Predictions of a model fitted to DFT for possibly hypothetical materials (not first-principles results).

We ran ML-r2SCAN+rVV10 with HSE06 band edges on TiN(001) on YF3(001) (β-YF3 structure) and found that its barrier height Φ_Bn is 2.89 eV.